## Na3BP2 (P21/c), holmium atom occupying a sodium lattice site
ML-r2SCAN with HSE06 band edges results
remark: further charges may be stable; 4f levels left out
E(0/-) - E_VBM: 2.30 eV

## MgS (R3m), point defect N_S
ML-HSE06 results
remark: further charges may be stable
E(0/-) - E_VBM: 1.31 eV

## IrGaO3 (R-3), substitutional vanadium on the iridium site
ML-HSE06 results
remark: further charges may be stable
E(0/-) - E_VBM: 2.05 eV

## Cs2UO2(As2O7) (Pmmn), Cs vacancy
ML-r2SCAN with HSE06 band edges results
remark: further charges may be stable
E(0/-) - E_VBM: 1.38 eV

## Al3GaSb4 (P-43m), point defect V_Al
ML-r2SCAN+rVV10 with HSE06 band edges results
remark: further charges may be stable
E(0/-) - E_VBM: 0.25 eV

## ZnAs2 (P21/c), point defect Se_As
ML-HSE06 results
remark: further charges may be stable
E(0/-) - E_VBM: 0.72 eV

## AlGaCl6 (R-3), point defect S_Cl
ML-r2SCAN with HSE06 band edges results
remark: further charges may be stable
E(0/-) - E_VBM: 2.72 eV

## Ga3CuAs2Te2 (P-4m2), point defect Mg_Ga
ML-r2SCAN+rVV10 with HSE06 band edges results
remark: further charges may be stable
E(0/-) - E_VBM: 0.04 eV

## Bi4Zr3O12 (P1), interstitial Zr
ML-DD-RSH-CAM results
remark: further charges may be stable
E(0/-) - E_VBM: 3.78 eV

## Fe7LiAs14At (P21/c), point defect V_As
ML-DD-RSH-CAM results
remark: further charges may be stable
E(0/-) - E_VBM: 0.67 eV

## AlCa3Sb3 (Cmce), point defect Li_Ca
ML-DD-RSH-CAM results
remark: further charges may be stable
E(0/-) - E_VBM: 0.00 eV

## AlGaCu2Se2S2 (C2), point defect V_Cu
ML-r2SCAN with HSE06 band edges results
remark: further charges may be stable
E(0/-) - E_VBM: 0.09 eV